Learned estimates of DFT results for known or invented materials (not first-principles results):

crystal & symmetry & system & functional & remark & result \\
\hline
Pm$\bar{3}$m ZrRu (110) on a Fm$\bar{3}$m TiN (100) substrate & - & - & ML-r2SCAN+rVV10 & this method failed a lab check & separation work 2.60 J/m^2 \\
rhombohedral YZn$_2$AlSe$_5$ & No. 160 & Zn-on-Y antisite defect & ML-DD-RSH-CAM & further charges may be stable & (+/0) thermodynamic transition level above the valence band edge 0.33 eV \\
CuCd2GaTe4 & I-4 & In on Cd's site & an ML model of the study of a defect (r2SCAN, against HSE06's band edges) & further charges may be stable & defect formation enthalpy at mid-gap E$_F$ under the growth conditions most favourable to the defect 0.27 eV \\
cubic Ti$_3$SnC & No. 221 & - & ML-r2SCAN meta-GGA & - & orientation-averaged linear expansion coefficient α(300 K) 6.6 10⁻⁶/K \\